{"compound": "hexagonal Hf3Ti9BiMo3", "space_group": "No. 194", "method": "ML-r2SCAN, quasi-harmonic to first order", "mean linear thermal expansion at 300 K by r2SCAN [10⁻⁶/K]": 7.4}
{"compound": "monoclinic Nb2Rh", "space_group": "No. 12", "method": "ML-r²SCAN", "plasma energy in r2SCAN [eV]": 4.59}